Properties predicted by machine learning (not simulated directly)

When YCrTeO6 (P-31c) is calculated with ML-r2SCAN+U, the mean field temperature is 21 K.